Source of all values: a machine-learned model estimating the named method's output, not calculations or measurements. Some random noise has been added.

The estimated HSE06 prediction for the neutral complex binding energy of substitutional Pd on the Ge site with substitutional Mn on the Ge site as its nearest neighbour in germanium is about 0.5 eV.
The short answer is that the estimated r2SCAN+rVV10 relaxed work of separation for the V(110)/K-ended cubic perovskite-type KMgF3(001) junction incorporating Mn at 8.5 atoms per nm² (remark: this method failed a lab check: a work of adhesion's change between two substrates) is 0.6 J/m2.
For the Mo_i defect added to a vacant site bordered by two Te in substitutional positions in Ge (Fd-3m), the incremental binding energy (separate cluster and interstitial minus the combined complex, all neutral) at the estimated HSE06 level of theory is 2.0 eV.
For a defect pair in SiGe (F-43m) with a single W atom replacing Si next to the S_i defect, the pair binding energy (energy of the isolated neutral defects minus that of the neutral pair) expected from estimated HSE06 is 1.9 eV.
Density functional theory with estimated r2SCAN puts the relaxed separation energy per unit area for the interface between NiAl(110) and fluorite-type CoSi2(111) containing an amount of P equivalent to 1/4 ML (remark: not checked against measurements) at 1.3 J/m2.
Going by estimated r2SCAN, the segregation energy (dopant energy at the best interface site minus that inside the semiconductor) for interstitial Co in the interfacial region of Pd/Si(110) (remark: an idealized interface) should be -1.7 eV.
At the estimated HSE06 level, the neutral-state binding energy for the 1NN complex of a single vanadium interstitial with the Hf interstitial in α-Al2O3 is about 0.7 eV.
In estimated HSE06, the neutral binding energy (referenced to the two isolated neutral defects, positive if pairing is favoured) associated with a pair of adjacent defects in θ-Al2O3 comprising the Zr_i defect and an extra Na atom between lattice sites is 0.09 eV.
Checked the estimated HSE06 neutral complex binding energy for the 1NN complex of a single Si vacancy with one Pd atom in an interstitial position in SiGe, ordered as zinc blende (the real alloy is random) and got 3.3 eV.
Our estimated r2SCAN estimate of the relaxed separation work for the Sc(0001)-on-B-ended aluminium diboride-type HfB2(0001) interface carrying 11.8 atoms/nm² of B (remark: not checked against measurements) is 3.77 J/m2.
For the Be(0001)/NiSi2(110) (fluorite structure) interface after the addition of 4.9e14 atoms/cm² of Ti (remark: not checked against measurements), the work of separation expected from estimated r2SCAN is 1.81 J/m².
With the estimated r2SCAN functional, the dopant segregation energy for one Ru atom in an interstitial position where TaSn2 meets Si(001) (remark: an idealized interface) works out to -2.29 eV.
The binding energy (neutral pair relative to its separate neutral parts, positive if bound) that estimated HSE06 assigns to GeO2 (P3121) with a single S interstitial sitting right next to the W_Ge substitutional defect is 1.8 eV.
